Estimates, from a fitted model

Columns: ML-estimated lattice constant [Å]; ML-estimated thermal expansion coefficient [ppm/°C]; ML-estimated highest optical mode frequency [cm⁻¹]; ML-estimated average atomic volume [Å³]
K2NaGa0.98Cr0.02F6 (space group No. 225) | 9.1, 26.0, 548, 14.00
Ca2CuI2O2 (space group No. 139) | 4.01, 20.2, 570, 21.5
Mg(BeSb)2 (space group No. 164) | 4.05, 16.0, 421, 19.82
NdNbGe (space group P4/nmm) | 4.12, 10.1, 234, 22.0
TbGe2Os2 (space group No. 139) | 4.12, 9.1, 294, 17.58
Mo3N (space group No. 223) | 5.45, 6.4, 589, 12.85
Cu3As0.22Sb0.78S4 (space group I-42m) | 5.45, 10.1, 350, 19.40
Ag1.18Mn0.166Pd0.664As0.99 (space group No. 129) | 8.6, 17.1, 230, 17.43